Surrogate-model predictions

According to estimated r2SCAN+rVV10, I4/mcm Ni2B(110) on Fm-3m VN(100) has an interfacial work of separation of 2.8 J/m².
At the estimated r2SCAN+rVV10 level, Pm-3m TiTc(100) on an I41md NbP(101) substrate shows an interfacial work of separation of 5.4 J/m².
At the estimated r2SCAN+rVV10 level, Pm-3m Pd3Sn(111) on an I41/amd Sn(101) substrate shows an interfacial work of separation of 2.1 J/m².
According to estimated r2SCAN+rVV10, P4/nmm Bi2OS2(001) on a R-3m RbNdS2(10-11) substrate has an interfacial work of separation of 0.3 J/m².
At the estimated r2SCAN+rVV10 level, Pm-3m RuAl(111) on a P4/mbm RbAlF4(001) substrate (remark: this method failed a lab check: work of separation) shows an interfacial work of separation of 0.3 J/m².
At the estimated r2SCAN+rVV10 level, P63/mmc Hf(10-11) on P63/mcm Zr5Al3C(10-10) shows an interfacial work of separation of 3.3 J/m².
At the estimated r2SCAN+rVV10 level, Fm-3m Pt(100) on a Pnma K2SO4(100) substrate (remark: this method failed a lab check: work of separation) shows an interfacial work of separation of 0.3 J/m².
According to estimated r2SCAN+rVV10, I4/mmm TiAl3(112) on a Pm-3m LaZn(110) substrate has an interfacial work of separation of 2.3 J/m².
According to estimated r2SCAN+rVV10, P6/mmm YSi2(11-20) on an I41/amd CaCrO4(100) substrate (remark: this method failed a lab check: work of separation) has an interfacial work of separation of 1.1 J/m².
According to estimated r2SCAN+rVV10, I4/mmm TiAl3(001) on a P-3m1 SnSe2(0001) substrate (remark: this method failed a lab check: work of separation) has an interfacial work of separation of 2.7 J/m².
At the estimated r2SCAN+rVV10 level, P63/mmc Zr3Al3C5(0001) on Fm-3m BaF2(111) (remark: this method failed a lab check: work of separation) shows an interfacial work of separation of 1.1 J/m².
According to estimated r2SCAN+rVV10, Fe(110) on a Si3N4(0001) (α-silicon nitride structure) substrate (remark: this method failed its lab check) has an interfacial work of separation of 2.7 J/m².
At the estimated r2SCAN+rVV10 level, Pm-3m SrTl(110) on an I41/amd CaCrO4(101) substrate (remark: this method failed a lab check: work of separation) shows an interfacial work of separation of 1.7 J/m².
At the estimated r2SCAN+rVV10 level, R-3 ZnPdF6(01-12) on a Fdd2 PtF4(100) substrate shows an interfacial work of separation of 0.9 J/m².
At the estimated r2SCAN+rVV10 level, P4/mmm NbIr(100) on a P4/mcc TaTe4(110) substrate shows an interfacial work of separation of 2.4 J/m².
According to estimated r2SCAN+rVV10, P63/mmc MnSb(10-11) on a R-3m RbSmO2(0001) substrate (remark: this method failed a lab check: work of separation) has an interfacial work of separation of 0.5 J/m².
At the estimated r2SCAN+rVV10 level, P63/mmc Hf(10-10) on a Fm-3m LiI(110) substrate (remark: this method failed a lab check: work of separation) shows an interfacial work of separation of 0.9 J/m².
At the estimated r2SCAN+rVV10 level, P4/mmm FePt(001) on I4/mmm Ba2ZnN2(101) (remark: this method failed a lab check: work of separation) shows an interfacial work of separation of 0.6 J/m².
According to estimated r2SCAN+rVV10, P4/mmm MnPd(101) on P63/mmc Tc(10-11) has an interfacial work of separation of 4 J/m².
At the estimated r2SCAN+rVV10 level, R-3m LiPb(01-12) on P21/m TaS3(10-1) shows an interfacial work of separation of 0.7 J/m².
According to estimated r2SCAN+rVV10, P21/c LaTaO4(100) on a P63mc ZnO(11-20) substrate has an interfacial work of separation of 1 J/m².
At the estimated r2SCAN+rVV10 level, Zr(0001) on a MgWO4(−111) (wolframite structure) substrate (remark: this method failed a lab check: a work of adhesion's change between two substrates) shows an interfacial work of separation of 2.9 J/m².
At the estimated r2SCAN+rVV10 level, Pnma Pt3Ge2(100) on P-31m CaSb2O6(10-11) (remark: this method failed a lab check: work of separation) shows an interfacial work of separation of 1.3 J/m².
At the estimated r2SCAN+rVV10 level, Pm-3m YPt3(110) on a P63/m Nb3S4(10-10) substrate shows an interfacial work of separation of 2.5 J/m².